Properties predicted by machine learning for real and hypothetical materials (not simulated directly)

1. CuGaIn4Se8 (F-43m): ML-DFT (r2SCAN) (remark: without LO-TO splitting) highest optical phonon frequency at Γ 239 cm-1
2. cubic Cs₂KRhF₆ (Fm3̄m): ML-DFT (r2SCAN) (remark: without LO-TO splitting) highest optical phonon frequency at Γ 539 cm-1
3. hexagonal CuAuGa₂O₄ (P6̄m2): ML-DFT (r2SCAN) (remark: without LO-TO splitting) highest optical phonon frequency at Γ 747 cm-1
4. VWMo2 (P4/mmm): ML-DFT (r2SCAN) (remark: without LO-TO splitting) highest optical phonon frequency at Γ 287 cm-1
5. perovskite SmGaO₃: ML-DFT (r2SCAN) (remark: without LO-TO splitting) highest optical phonon frequency at Γ 684 cm-1
6. monoclinic CdNiHgO₃ (C2): ML-B3LYP (remark: without LO-TO splitting) highest optical phonon frequency at Γ 628 cm-1
7. monoclinic TaNbO₄ (C2/m): ML-hybrid DFT (HSE06) (remark: without LO-TO splitting) highest optical phonon frequency at Γ 857 cm-1
8. orthorhombic Y₂HfO₅ (Pnma): ML-DFT (r2SCAN) (remark: without LO-TO splitting) highest optical phonon frequency at Γ 745 cm-1
9. monoclinic Ra₂VO₄ (P2₁/c): ML-r²SCAN+U (remark: without LO-TO splitting) highest optical phonon frequency at Γ 772 cm-1
10. triclinic Ca₄In₆CuF₂₂ (P1̄): ML-DFT (r2SCAN) (remark: without LO-TO splitting) highest optical phonon frequency at Γ 487 cm-1
11. tetragonal Mn₃Cd₂Cu₂Ni₂₁O₅₂ (I4₁md): ML-r²SCAN+U (remark: without LO-TO splitting) highest optical phonon frequency at Γ 775 cm-1
12. LaFeO3 (Pnma): ML-DFT (r2SCAN) (remark: without LO-TO splitting) highest optical phonon frequency at Γ 659 cm-1
13. rhombohedral K₂Ca₂NClF₂ (R3̄m): ML-DFT (r2SCAN) (remark: without LO-TO splitting) highest optical phonon frequency at Γ 434 cm-1
14. monoclinic zirconyl carbonate (C2/m): ML-DFT (r2SCAN) (remark: without LO-TO splitting) highest optical phonon frequency at Γ 1699 cm-1
15. BiAlS3 (P21/c): ML-r²SCAN+rVV10 (remark: without LO-TO splitting) highest optical phonon frequency at Γ 464 cm-1
16. orthorhombic Sm₂In₃Br₄ClF₄ (Pmn2₁): ML-DFT (r2SCAN) (remark: without LO-TO splitting) highest optical phonon frequency at Γ 397 cm-1
17. orthorhombic NaGaSiMo₃O₁₃ (Imm2): ML-DFT (r2SCAN) (remark: without LO-TO splitting) highest optical phonon frequency at Γ 1058 cm-1
18. monoclinic Cs₂Bi₄Se₇ (P2₁/m): ML-r²SCAN+rVV10 (remark: without LO-TO splitting) highest optical phonon frequency at Γ 187 cm-1
19. orthorhombic Er₅Rh₂Te₂ (Cmce): ML-DFT (r2SCAN) (remark: without LO-TO splitting) highest optical phonon frequency at Γ 190 cm-1
20. rhombohedral NaVMoI₂O₁₁ (R3m): ML-DFT (r2SCAN) (remark: without LO-TO splitting) highest optical phonon frequency at Γ 959 cm-1
21. CaFe2O4 (Pnma): ML-r²SCAN+U (remark: without LO-TO splitting) highest optical phonon frequency at Γ 654 cm-1
22. monoclinic SrGe₃S₄ (Pm): ML-r²SCAN+rVV10 (remark: without LO-TO splitting) highest optical phonon frequency at Γ 356 cm-1
23. trigonal Mg₇VCrO₉ (P3̄m1): ML-DFT (r2SCAN) (remark: without LO-TO splitting) highest optical phonon frequency at Γ 635 cm-1
24. HfAl3 (I4/mmm): ML-DFT (r2SCAN) (remark: without LO-TO splitting) highest optical phonon frequency at Γ 342 cm-1